Ca2Ac3Ag7Te7O3 in P-1 was studied in ML-r2SCAN+rVV10, where its mean electron mass equals 0.33 electron masses.

Within ML-r2SCAN+rVV10, Ba₂MgTiS₅ in Cmc2₁ is found to have a mean electron mass of 1.48 electron masses.

Within ML-r2SCAN+rVV10, LiCuIn₂Te₄ in Pc is found to have a mean electron mass of 0.145 electron masses.

Be₃Mn₄Hf₃O₁₂Te in P4̄3n was studied in ML-r2SCAN+U, where its mean electron mass equals 0.53 electron masses.

Zn₂SiHg₂Ge₃P₈ in P1̄ was studied in ML-DFT (r2SCAN), where its mean electron mass equals 0.33 electron masses.

Within ML-DFT (r2SCAN), Y₃ZrO₇ in P1 is found to have a mean electron mass of 9.6 electron masses.

Within ML-r2SCAN+rVV10, TeCr₂O₈ in C2/m is found to have a mean electron mass of 1.79 electron masses.

thallium monoselenide in I4/mcm was studied in ML-r2SCAN+rVV10, where its mean electron mass equals 0.31 electron masses.

Within ML-r2SCAN, without spin-orbit coupling, over all directions, Na₄Zn₃Te₃Pt₂ in Ama2 is found to have a mean electron mass of 0.33 electron masses.

MoO(As₂O₇) in C2/m was studied in ML-r2SCAN+rVV10, where its mean electron mass equals 1.24 electron masses.

Within ML-DFT (r2SCAN), gadolinium titanium tantalate in Pnc2 is found to have a mean electron mass of 4.8 electron masses.

Within ML-DFT (r2SCAN), Na2LaNbO5 in P4/nmm is found to have a mean electron mass of 1.00 electron masses.

Within ML-r2SCAN+U+rVV10, FeSn(PO₄)₂ in P2₁/m is found to have a mean electron mass of 0.59 electron masses.

Within ML-r2SCAN+U, HfSi₂O₆ in C2/c is found to have a mean electron mass of 4.9 electron masses.

YAg₅Te₄ in P1̄ was studied in ML-DFT (r2SCAN), where its mean electron mass equals 0.181 electron masses.

Cs₄ZnP₂ in R3̄m was studied in ML-DFT (r2SCAN), where its mean electron mass equals 0.35 electron masses.